Machine-learning estimates:

At the ML-r2SCAN meta-GGA level, Al3AsSe3 [Cm] shows an optical dielectric constant calculated with r2SCAN of 6.08.
At the ML-r2SCAN meta-GGA level, RaTiTe₄S₁₃ [P3m1, trigonal] shows an optical dielectric constant calculated with r2SCAN of 8.8.
At the ML-r²SCAN and r²SCAN+rVV10 level, Sn(SMoP)F [Pnma, orthorhombic] shows an optical dielectric constant of 11.6.
At the ML-HSE06, on the structure from r²SCANh level, Na₄Cu₂AgSb₂AsS₈ [P1̄, triclinic] shows a high-frequency dielectric constant (HSE06) of 5.71.
At the ML-r²SCAN+U+rVV10 and HSE06 level, Tl3HFeCl6 [C2/c] shows an optical dielectric constant of 3.88.
According to ML-r²SCAN and r²SCAN+rVV10, MoSeO [P6̄m2, hexagonal] has an optical dielectric constant of 11.8.
At the ML-HSE06 hybrid DFT level, MgTm₂S₄ (magnesium thulium sulfide) [Pnma, orthorhombic] shows an optical dielectric constant of 4.84.
According to ML-HSE06 hybrid DFT, KCO₂ [P2₁/c, monoclinic] has an optical dielectric constant of 2.24.
At the ML-HSE06 hybrid DFT level, W₃Se₆S₂ [Pnnn, orthorhombic] shows an optical dielectric constant of 9.9.
According to ML-HSE06 hybrid DFT, PbZnNiO₄ (lead zinc nickel oxide) [Imma, orthorhombic] has an optical dielectric constant of 4.60.
At the ML-r2SCAN meta-GGA level, MgCd3Sb8Si2Br16 [P3m1] shows an optical dielectric constant calculated with r2SCAN of 5.44.
At the ML-r2SCAN meta-GGA level, Y₄ZnSe₂O₁₃ [C2/c, monoclinic] shows an optical dielectric constant of 4.08.